Estimates for ideal, clean interfaces

We ran estimated r2SCAN+rVV10 on a cubic FeRh(100)/MAX-phase Ti2AlN(0001) stack and found that its work of separation is 4.35 J/m².

We ran estimated r2SCAN+rVV10 on a cubic AcH2(111)/hexagonal Ta2GaC(0001) stack and found that its work of separation is 2.42 J/m².

We ran estimated r2SCAN+rVV10 on a β-Mo2N(001)/hexagonal Y5Ge3(10-10) stack and found that its work of separation is 2.84 J/m².

We ran estimated r2SCAN+rVV10 on a trigonal Ta2C(0001)/cubic K2O(111) stack (remark: this method failed a lab check: work of separation) and found that its work of separation is 0.66 J/m².

We ran estimated r2SCAN+rVV10 on a hexagonal Ru(0001)/β-NaN3(01-12) stack (remark: this method failed a lab check: work of separation) and found that its work of separation is 0.74 J/m².

We ran estimated r2SCAN+rVV10 on C2/m In2Si2O7(010) on P42/mnm SnO2(100) and found that its work of separation is 0.95 J/m².

We ran estimated r2SCAN+rVV10 on a cubic NiAl(110)/rhombohedral As(0001) stack and found that its work of separation is 0.93 J/m².

We ran estimated r2SCAN+rVV10 on a tetragonal Sr4P2O(101)/cubic NaBr(100) stack and found that its work of separation is 0.45 J/m².